KCl in #216 by ML-r²SCAN+rVV10 (remark: without LO-TO splitting) -> highest-frequency Γ mode without LO–TO splitting 162 cm-1
RaTaSiSe₄ in #6 by ML-HSE06 -> formation energy per atom -1.15 eV atom⁻¹
Zn₂Si₂AsP₃ in #5, Cu atom occupying a Si lattice site (Cu_Si), at the allowed chemical potentials that minimize its formation energy by ML-r²SCAN with HSE06 band edges (remark: further charges may be stable) -> formation energy (E_F = E_g/2) 1.71 eV
Ca2TaCo24B13 in Pnnm by ML-r2SCAN -> mean linear CTE at room temperature 8.9 10⁻⁶/K
Ni₃O₄ in #12 by ML-HSE06 -> predicted bandgap 1.68 eV
I4̄2d CdSiAs₂(110) contacted by P6₃/mmc Zr(0001), lattice match 2 by ML-r²SCAN+rVV10 with HSE06 band edges (remark: this method failed a lab check) -> Schottky barrier Φ_n 0.54 eV
Ba₈Zr₃Sb₄O₂₄ in #65 by ML-r2SCAN -> predicted bandgap 3.93 eV
Y3BiO6 in Cmc21, (110) surface, from the bulk band edges by ML-HSE06 -> ionization energy 5.10 eV
glassy Ga₂₀Si₁₂Sb₁₃Se₈S₄₇ by ML-r²SCAN+D3 (remark: a learned potential made the glass) -> energy of formation -0.50 eV atom⁻¹
amorphous Hf55Zn34Si11 oxynitride with 12% N by ML-r2SCAN (remark: a learned potential made the glass) -> static dielectric constant 16.8
amorphous Al97Ir3 oxide by ML-r²SCAN+rVV10 (remark: a learned potential made the glass) -> formation energy E_f -3.18 eV atom⁻¹
β-In0.5Ga1.5O3/β-Al1.25In0.25Ga0.5O3 on β-Ga2O3(010) by an ML model of a dielectric-dependent hybrid+SOC (remark: this method failed a lab check) -> conduction band lineup (β-Al₁.₂₅In₀.₂₅Ga₀.₅O₃ measured from β-In₀.₅Ga₁.₅O₃) 1.26 eV
GaAs₁₋ₓSbₓ (x = 0.6875)/ZnₓCd₁₋ₓS (x = 0.125) interface, strained to InP (001) by ML-HSE06+SOC (remark: this method failed a lab check) -> conduction band lineup (Zn₀.₁₂₅Cd₀.₈₇₅S measured from GaAs₀.₃₁₂₅Sb₀.₆₈₇₅) -0.46 eV
Ti₃Se₂O₄ in #156 by ML-r²SCAN+rVV10 -> bulk modulus 64 GPa
LuCuF₅ in #15 by ML-r2SCAN -> conduction-band effective mass 16.3 m_0
glassy Ge₃₀Sb₁₃Te₄₉Se₈ by ML-r2SCAN (remark: a learned potential made the glass) -> static dielectric constant 33.7
SrAlCr2O8 in Cm by ML-HSE06 -> predicted bandgap 1.41 eV
Ca₂Pt₆Ge₃ in #189 by ML-r2SCAN -> plasma frequency 3.25 eV
GdPd₂F₂ in #139 by ML-PBEsol -> ρ(300 K) 22.1 μΩ-cm
Cr7Ge in P-4m2 by ML-r2SCAN -> shear modulus of elasticity 97 GPa
Fm3̄m RbF(100) on Ia3̄ Y₂O₃(110) by ML-r²SCAN+rVV10 (remark: this method failed a lab check) -> ideal work of separation (W_sep) 0.79 J/m2
Ca2Hf7Sn4S3O17 in Cmc21 by ML-r²SCAN+rVV10 -> shear modulus of elasticity 46.8 GPa
Rb₂SrV₄O₁₂ in #125 by ML-r2SCAN -> hole effective mass 5.8 m_0
LaAgTeS in #14, Ag monovacancy (V_Ag) by ML-DD-RSH-CAM (remark: further charges may be stable) -> (−1/0) level relative to the valence band maximum 0.00 eV